Estimates, from a fitted model

One useful number: BBrO has an ML-estimated Young's modulus of 35.5 GPa.